A fitted model's guesses for real and hypothetical materials (not first-principles results).

Formula  Space group  System  Functional  Result
CsCuSiS3  C2/m  (100) surface  an ML model of the study of adsorption in HSE06 (starting from r²SCAN's structures)  HSE06 adsorption energy of CO -0.16 eV
Ru2PtCu2Al5  P3m1  (01-12) surface  ML-DFT (r2SCAN)  ΔE_H* (r2SCAN) -0.58 eV
BiAlNi2  Cmcm, #63  (010) slab  an ML model of the study of adsorption in HSE06+D4 (starting from r²SCAN+rVV10's structures)  energy of adsorption of hydrogen from D4-corrected HSE06 -0.22 eV
InCaGe  P-62m, #189  (10-10) slab  ML-RPBE  E_ads(H) from RPBE -0.15 eV
HfTiNbPt  P4mm  (201) surface  ML-RPBE  E_ads(O) from RPBE -2.82 eV
Mg3Bi2 (trimagnesium dibismuthide)  P4_2/nmc, #137  (001) slab  ML-RPBE  E_ads(H) from RPBE 0.91 eV
AlGa2Ni5  I4/mmm, #139  (301) slab  ML-RPBE  E_ads(S) from RPBE -1.55 eV
Au2In5Sb  I4/mmm, #139  (100) slab  ML-DFT (r2SCAN)  E_ads of CO (r2SCAN) -0.20 eV
Y3NTe3  P21/m  (001) surface  ML-RPBE  CO adsorption energy using the revised PBE functional of Hammer, Hansen and Nørskov -0.43 eV
Sr2CuSn  Fm-3m  (110) surface  ML-RPBE  E_ads(Cl) from RPBE -2.47 eV
DyPd2Pt  Pmma  (011) surface  ML-RPBE  E_ads(N) from RPBE 0.66 eV
In2Au6Cu  P4_2/mnm, #136  (301) slab  ML-RPBE  E_ads(H) from RPBE 0.21 eV
AgBa6P  P-31c, #163  (0001) slab  an ML model of the study of adsorption in HSE06 (starting from r²SCAN+rVV10's structures)  H adsorption energy (HSE06) -0.67 eV
Ga11In3ZnLa3  P-31m, #162  (10-10) slab  ML-RPBE  CO adsorption energy using the revised PBE functional of Hammer, Hansen and Nørskov -0.44 eV
RhVS3  P3m1  (10-11) surface  ML-BEEF-vdW, on RPBE's structures  adsorption energy ΔE_O calculated with the BEEF-vdW functional 0.49 eV
SnMgNa  P4/nmm, #129  (100) slab  ML-RPBE  CO adsorption energy using the revised PBE functional of Hammer, Hansen and Nørskov -0.21 eV
Sc4Pt2Li  Fd-3m, #227  (111) slab  an ML model of the study of adsorption in HSE06 (starting from r²SCAN+rVV10's structures)  S adsorption energy (HSE06) -3.57 eV
Cr2Ge3Ru4Pt7  P-31m, #162  (10-11) slab  ML-DFT (r2SCAN)  E_ads of OH (r2SCAN) -0.72 eV
Mg2Al7Ga2C6  P-3m1  (10-12) surface  ML-RPBE  E_ads(H) from RPBE -0.72 eV
Sn3CrNb2  P6_3/mmc, #194  (10-13) slab  ML-BEEF-vdW, on RPBE's structures  adsorption energy ΔE_H calculated with the BEEF-vdW functional -0.62 eV
GeTe (germanium(II) telluride)  Pnma, #62  (010) slab  ML-BEEF-vdW, on RPBE's structures  adsorption energy ΔE_O calculated with the BEEF-vdW functional 0.98 eV
Mo4Cu2O13  P-1, #2  (010) slab  an ML model of the study of adsorption in HSE06+D4 (starting from r²SCAN's structures)  H2O adsorption energy (HSE06+D4) -0.76 eV
AcLaSm2Be4O10  P21/c  (001) surface  an ML model of the study of adsorption in HSE06+D4 (starting from r²SCAN's structures)  OH adsorption energy (HSE06+D4) 1.04 eV
LaTl2O4  C2/c  (111) surface  ML-RPBE  E_ads(N) from RPBE 2.13 eV
Al18Ta2Mg3  Fd-3m, #227  (211) slab  ML-DFT (r2SCAN)  ΔE_O* (r2SCAN) -2.40 eV
ReSiTc2Pd6Au2  P-4  (110) surface  an ML model of the study of adsorption in HSE06+D4 (starting from r²SCAN's structures)  energy of adsorption of nitrogen from D4-corrected HSE06 -0.59 eV
Y2InSn3  Cmmm  (010) surface  ML-DFT (r2SCAN)  ΔE_H* (r2SCAN) 0.02 eV
NiScC2  P4/nmm, #129  (112) slab  an ML model of the study of adsorption in HSE06+D4 (starting from r²SCAN+rVV10's structures)  energy of adsorption of sulfur from D4-corrected HSE06 -2.41 eV
Mg2Pt5Au  Pbam  (041) surface  ML-RPBE  E_ads(N) from RPBE 0.54 eV
Hf2VNi9  P4/mmm  (111) surface  ML-RPBE  E_ads(H) from RPBE -0.72 eV
Ta2PbS7  C2/m, #12  (20-1) slab  ML-RPBE  E_ads(H) from RPBE 0.29 eV
Zn6La  P4/nbm, #125  (111) slab  ML-RPBE  E_ads(S) from RPBE -1.76 eV